Surrogate-model predictions

ML-HSE06 hybrid DFT run on cubic diamond (carbon), H interstitial paired with the vanadium interstitial finished: E_bind (> 0 is attractive) for E_F at the VBM = 0.06 eV
surrogate HSE06 run on 3C-SiC, substitutional Sn on the Si site adjacent to the Be-on-Si substitution finished: fixed-charge binding energy for Be_Si(-1) + Sn_Si(0) → Be_Si–Sn_Si(-1) = 0.12 eV
estimated HSE06 run on anatase (TiO2), one C atom in place of a host O atom paired with one Li atom in an interstitial position at nearest-neighbour distance finished: stabilization energy of the pair in C_O(-2) + Li_i(+1) → C_O–Li_i(-1) = 0.32 eV
surrogate HSE06 run on ferroelectric orthorhombic HfO2, complex of the Na-on-Hf substitution and the Si_Hf substitutional defect at nearest-neighbour separation (remark: shallow levels aren't counted) finished: energy of the -3/-5 transition below the conduction band bottom = 0.43 eV
ML-HSE06 run on α-Al2O3, Cl-on-O substitution directly beside interstitial N finished: charge-conserving binding energy for Cl_O(+1) + N_i(+3) → Cl_O–N_i(+4) = -0.63 eV
estimated HSE06 run on c-Si, single Ag atom replacing Si immediately neighbouring one O atom in an interstitial position (remark: shallow levels aren't counted) finished: location of ε(+1/0) above the valence band edge = 0.3 eV
estimated HSE06 run on zincite (ZnO), Si at a site normally held by Zn adjacent to a single Mn interstitial (remark: shallow levels aren't counted) finished: +2/+1 ionization level above the VBM = 2.28 eV
ML-estimated HSE06 run on zinc-blende ZnS [F-43m], N on the S sublattice and a single Be interstitial side by side finished: binding energy (positive if they attract) (between neutral defects) = 3.47 eV
ML-estimated r2SCAN run on ZrO2 [P42/nmc], Na migration by the interstitial mechanism, tetragonal, charge +1 finished: migration barrier = 2.03 eV
surrogate HSE06 run on beta-Ga2O3 [C2/m], Ti on Ga's site next to interstitial Cl finished: equilibrium binding energy at the host's own trapped hole's level = -0.21 eV
ML-estimated HSE06 run on HfZrO4 [Pc], Ag on Hf's site next to Na on Hf's site, an ordered alloy finished: stabilization energy of the pair in Ag_Hf(-1) + Na_Hf(-1) → Ag_Hf–Na_Hf(-2) = 0.93 eV
ML-estimated HSE06 run on beta-Si3N4, As on Si's site next to Y on Si's site finished: binding energy of the complex formed via As_Si(-1) + Y_Si(-1) → As_Si–Y_Si(-2) = -0.17 eV
estimated HSE06 run on CaF2 [Fm-3m], complex of C at a site normally held by F and a single F interstitial at nearest-neighbour separation (remark: shallow levels aren't counted) finished: -1/-2 level relative to the VBM = 6.16 eV
surrogate HSE06 run on bixbyite In2O3, Ga-on-O substitution immediately neighbouring N at an interstitial site (remark: shallow levels aren't counted) finished: energy of the +4/+2 transition above the valence band top = 1.64 eV
ML-estimated HSE run on hexagonal La2O3 [P-3m1], Ga on La's site next to interstitial vanadium (V, which isn't a vacancy) (remark: shallow levels aren't counted) finished: E(−/2−) - E_VBM = 4.56 eV
surrogate HSE06 run on CdTe [F-43m], O(Te) diffusing via V(Te) in the 0 charge state, zinc-blende finished: migration energy = 1.71 eV
ML-DFT-HSE06 run on α-quartz SiO2 [P3221], interstitial O next to interstitial vanadium (V, which isn't a vacancy) (remark: shallow levels aren't counted) finished: (+/2+) double donor level above the valence band = 0.86 eV
ML-estimated r2SCAN run on germanium, interstitial Hf atom [+2] finished: migration enthalpy = 1.53 eV
estimated HSE06 run on sinoite (Si2N2O), Mn on Si's site next to O on N's site finished: energy gain upon Mn_Si(-1) + O_N(+1) → Mn_Si–O_N(0) = 1.96 eV
ML-predicted HSE06 run on zinc-blende SiGe [F-43m], extra Be atom between lattice sites adjacent to a single Sn atom replacing Ge, an ordered alloy finished: association energy for Sn_Ge(0) + Be_i(0) → Sn_Ge–Be_i(0) = 0.19 eV